Estimates for ideal, clean interfaces

Within surrogate r2SCAN+rVV10, tetragonal niobium arsenide (103)/cubic gallium arsenide (110) (remark: this method failed a lab check: work of separation) is found to have a work of separation of 0.82 J/m^2. C15 NdMg₂(111)/hexagonal molybdenum disulfide (0001) was studied in surrogate r2SCAN+rVV10 (remark: this method failed a lab check: work of separation), where its work of separation equals 1.32 J/m^2. rock-salt gadolinium antimonide (100)/tetragonal tungsten monoboride (001) was studied in surrogate r2SCAN+rVV10, where its work of separation equals 2.3 J/m^2. P6/mmm BaAg5(10-10) on I4/mmm TiGa3(101) was studied in surrogate r2SCAN+rVV10, where its work of separation equals 2 J/m^2. P63/mcm Ti5Si3(0001) on R-3 SbI3(0001) was studied in surrogate r2SCAN+rVV10 (remark: this method failed a lab check: work of separation), where its work of separation equals 2.03 J/m^2. Within surrogate r2SCAN+rVV10, tetragonal niobium arsenide (101)/bcc vanadium(110) is found to have a work of separation of 4.05 J/m^2. Fddd InOF(011) on I-42d CuGaSe2(110) was studied in surrogate r2SCAN+rVV10, where its work of separation equals 0.61 J/m^2. Within surrogate r2SCAN+rVV10, hexagonal Hf₅Ge₃(0001)/hexagonal vanadium aluminum carbide (0001) is found to have a work of separation of 4.33 J/m^2. orthorhombic sodium pentasulfide (110)/cubic gallium arsenide (100) was studied in surrogate r2SCAN+rVV10, where its work of separation equals 0.66 J/m^2. Within surrogate r2SCAN+rVV10, L21 Co₂MnAl(111)/cubic gallium phosphide (110) (remark: this method failed a lab check: work of separation) is found to have a work of separation of 2.89 J/m^2. hexagonal tantalum disilicide (0001)/hexagonal BaAgSb(0001) was studied in surrogate r2SCAN+rVV10 (remark: this method failed a lab check: work of separation), where its work of separation equals 0.73 J/m^2. Cmcm YSi(111) on P6/mmm YSi2(10-10) was studied in surrogate r2SCAN+rVV10, where its work of separation equals 1.94 J/m^2. Within surrogate r2SCAN+rVV10, Fm-3m Co2MnSn(100) on Fm-3m ZrO2(111) (remark: this method failed a lab check: work of separation) is found to have a work of separation of 1.76 J/m^2. Within surrogate r2SCAN+rVV10, orthorhombic Pd₂B(101)/cubic copper niobium selenide (110) (remark: this method failed a lab check: work of separation) is found to have a work of separation of 1.24 J/m^2. Ag(001) on LiNbO3(11−20) (lithium niobate structure) was studied in surrogate r2SCAN+rVV10 (remark: this method failed a lab check: a work of adhesion's change between two substrates), where its work of separation equals 0.7 J/m^2. body-centered tetragonal indium(110)/tetragonal titanium aluminide (001) was studied in surrogate r2SCAN+rVV10, where its work of separation equals 2.99 J/m^2.